Surrogate-model predictions for materials that may not exist (not simulated directly)

As₂CuO₆ (C2/c) / ML-hybrid DFT (HSE06) / ε∞: 3.11
ErLi₂NaO₃ (P2₁/c) / ML-hybrid DFT (HSE06) / ε∞: 3.09
K₂Fe(SeO₄)₂·2H₂O (P1̄) / ML-hybrid DFT (HSE06) / ε∞: 2.54
B₂O₅Sn₂ (P1) / ML-hybrid DFT (HSE06) / ε∞: 3.99